# Output of a DFT surrogate for known or invented materials (not first-principles results)

compound	functional	remark	result
KNbO3/KTa0.75Nb0.25O3 on KNb0.5Sb0.5O3(001)	an ML model of a dielectric-dependent hybrid+SOC	this method failed a lab check	valence-band edge of KNbO3 above that of KTa0.75Nb0.25O3 0.16 eV
BaxSr1−xZrO3 (x = 0.5)/BaxCa1−xHfO3 (x = 0.5) heterojunction on Ba0.5Pb0.5Zr0.5Ti0.5O3(001)	an ML model of a dielectric-dependent hybrid+SOC	this method failed a lab check	valence-band edge of Ba0.5Sr0.5ZrO3 above that of Ba0.5Ca0.5HfO3 0.05 eV
β-(InxGa1−x)2O3 (x = 0.125)/β-AlGaO3 heterojunction on β-Al1.25In0.25Ga0.5O3(010)	an ML model of a dielectric-dependent hybrid+SOC	this method failed a lab check	valence-band edge of β-In0.25Ga1.75O3 above that of β-AlGaO3 0.00 eV
LaAlxLu1−xO3 (x = 0.75)/NaSbO3 heterojunction on SrSnO3(001)	an ML model of a dielectric-dependent hybrid+SOC	this method failed a lab check	valence-band edge of LaAl0.75Lu0.25O3 above that of NaSbO3 0.71 eV
BaSn0.5Ge0.5O3/Ba0.5Sr0.5TiO3 on SrTiO3(001)	an ML model of a dielectric-dependent hybrid+SOC	this method failed a lab check	valence-band edge of BaSn0.5Ge0.5O3 above that of Ba0.5Sr0.5TiO3 -0.46 eV
SrSnO3/BaxCa1−xZrO3 (x = 0.5) heterojunction on KNbO3(001)	an ML model of a dielectric-dependent hybrid+SOC	this method failed a lab check	valence-band edge of SrSnO3 above that of Ba0.5Ca0.5ZrO3 -0.27 eV
β-(InxGa1−x)2O3 (x = 0.25)/β-(InxGa1−x)2O3 (x = 0.125) heterojunction on β-Ga2O3(001)	an ML model of a dielectric-dependent hybrid+SOC	this method failed a lab check	valence-band edge of β-In0.5Ga1.5O3 above that of β-In0.25Ga1.75O3 0.11 eV
β-(AlxGa1−x)2O3 (x = 0.375)/β-(InxGa1−x)2O3 (x = 0.125) heterojunction on β-Al1.5In0.25Ga0.25O3(010)	an ML model of a dielectric-dependent hybrid+SOC	this method failed a lab check	valence-band edge of β-Al0.75Ga1.25O3 above that of β-In0.25Ga1.75O3 0.01 eV
β-Al0.25In0.25Ga1.5O3/β-Al1.5In0.25Ga0.25O3 heterojunction on β-AlGaO3(010)	an ML model of a dielectric-dependent hybrid+SOC	this method failed a lab check	valence-band edge of β-Al0.25In0.25Ga1.5O3 above that of β-Al1.5In0.25Ga0.25O3 0.25 eV
β-Ga2O3/β-AlInxGa1−xO3 (x = 0.25) heterojunction on β-Al0.25In0.25Ga1.5O3(001)	an ML model of a dielectric-dependent hybrid+SOC	this method failed a lab check	valence-band edge of β-Ga2O3 above that of β-AlIn0.25Ga0.75O3 0.16 eV
YxBi1−xScO3 (x = 0.5)/BiAlxSc1−xO3 (x = 0.25) heterojunction on LaAl0.75Sc0.25O3(001)	an ML model of a dielectric-dependent hybrid+SOC	this method failed a lab check	valence-band edge of Y0.5Bi0.5ScO3 above that of BiAl0.25Sc0.75O3 0.09 eV
SrSnxTi1−xO3 (x = 0.25)/NaTaO3 heterojunction on AgTaO3(001)	an ML model of a dielectric-dependent hybrid+SOC	this method failed a lab check	valence-band edge of SrSn0.25Ti0.75O3 above that of NaTaO3 0.30 eV
NaTaO3/K0.5Na0.5Ta0.75Nb0.25O3 heterojunction on AgNbO3(001)	an ML model of a dielectric-dependent hybrid+SOC	this method failed a lab check	valence-band edge of NaTaO3 above that of K0.5Na0.5Ta0.75Nb0.25O3 -0.11 eV
β-Al1.5In0.25Ga0.25O3/β-AlxIn1−xGaO3 (x = 0.5) heterojunction on β-Al0.25Ga1.75O3(001)	an ML model of a dielectric-dependent hybrid+SOC	this method failed a lab check	valence-band edge of β-Al1.5In0.25Ga0.25O3 above that of β-Al0.5In0.5GaO3 -0.54 eV
CaSnO3/BaZrxTi1−xO3 (x = 0.25) heterojunction on SrTiO3(001)	an ML model of a dielectric-dependent hybrid+SOC	this method failed a lab check	valence-band edge of CaSnO3 above that of BaZr0.25Ti0.75O3 -0.85 eV
β-Al0.25In0.25Ga1.5O3/β-Al1.25In0.5Ga0.25O3 heterojunction on β-Ga2O3(010)	an ML model of a dielectric-dependent hybrid+SOC	this method failed a lab check	valence-band edge of β-Al0.25In0.25Ga1.5O3 above that of β-Al1.25In0.5Ga0.25O3 0.16 eV
Sr0.5Pb0.5Hf0.25Ti0.75O3/YSc0.25In0.75O3 on La0.5Y0.5Al0.5Lu0.5O3(001)	an ML model of a dielectric-dependent hybrid+SOC	this method failed a lab check	valence-band edge of Sr0.5Pb0.5Hf0.25Ti0.75O3 above that of YSc0.25In0.75O3 0.89 eV
β-Al0.25In0.5Ga1.25O3/β-Ga2O3 on β-Al0.5In0.5GaO3(001)	an ML model of a dielectric-dependent hybrid+SOC	this method failed a lab check	valence-band edge of β-Al0.25In0.5Ga1.25O3 above that of β-Ga2O3 0.08 eV
NaSbO3/LaAlO3 on KTaO3(001)	an ML model of a dielectric-dependent hybrid+SOC	this method failed a lab check	valence-band edge of NaSbO3 above that of LaAlO3 -0.66 eV
β-Al1.25In0.25Ga0.5O3/β-(AlxGa1−x)2O3 (x = 0.375) heterojunction on β-Ga2O3(001)	an ML model of a dielectric-dependent hybrid+SOC	this method failed a lab check	valence-band edge of β-Al1.25In0.25Ga0.5O3 above that of β-Al0.75Ga1.25O3 -0.16 eV
LaAl0.5Sc0.5O3/BiAl0.5Y0.5O3 on BiScO3(001)	an ML model of a dielectric-dependent hybrid+SOC	this method failed a lab check	valence-band edge of LaAl0.5Sc0.5O3 above that of BiAl0.5Y0.5O3 -0.63 eV
SrZrO3/LaAlxIn1−xO3 (x = 0.75) heterojunction on KTaO3(001)	an ML model of a dielectric-dependent hybrid+SOC	this method failed a lab check	valence-band edge of SrZrO3 above that of LaAl0.75In0.25O3 -0.46 eV
KTaxSb1−xO3 (x = 0.75)/SrZrxHf1−xO3 (x = 0.75) heterojunction on LaAl0.25Sc0.75O3(001)	an ML model of a dielectric-dependent hybrid+SOC	this method failed a lab check	valence-band edge of KTa0.75Sb0.25O3 above that of SrZr0.75Hf0.25O3 0.07 eV
SrZrxSn1−xO3 (x = 0.75)/KNbO3 heterojunction on PbSn0.5Ti0.5O3(001)	an ML model of a dielectric-dependent hybrid+SOC	this method failed a lab check	valence-band edge of SrZr0.75Sn0.25O3 above that of KNbO3 -0.57 eV